| Formula | Space group | Case | Method | Vacuum work function [eV] |
|---|---|---|---|---|
| hexagonal lutetium niobium germanide (LuNbGe) | #174 | (21-30)-oriented surface | ML-r²SCAN | 3.45 |
| Sc5Al4Fe5N3O9 | P-4m2 | (001) surface | ML-r²SCAN | 3.15 |
| orthorhombic magnesium platinum hydride (Mg2Pt2H) | #64 | (001)-oriented surface | ML-r²SCAN | 4.33 |
| monoclinic La4Rh2In5 intermetallic | #10 | (111)-oriented surface | ML-r²SCAN | 3.38 |
| tetragonal titanium niobium silicide (TiNb2Si) | #131 | (102)-oriented surface | ML-r²SCAN | 3.82 |
| tetragonal La2Rh4Sn3Bi intermetallic | #115 | (110)-oriented surface | ML-r²SCAN | 3.80 |
| tetragonal GaIrAg2 intermetallic | #139 | (114)-oriented surface | ML-r²SCAN | 4.55 |
| triclinic zirconium silicide (Zr19Si20) | #2 | (012)-oriented surface | ML-r²SCAN | 4.02 |
| La5Ag3 | I4/mcm | (112) surface | ML-r²SCAN | 2.84 |
| orthorhombic palladium rhodium germanide (PdRhGe) | #62 | (101)-oriented surface | ML-r²SCAN | 4.77 |
| rhombohedral strontium selenide (Sr4Se3) | #166 | (01-15)-oriented surface | ML-r²SCAN | 2.33 |
| hexagonal niobium sulfide (NbS2) | #190 | (0001)-oriented surface | ML-r²SCAN+rVV10 | 6.21 |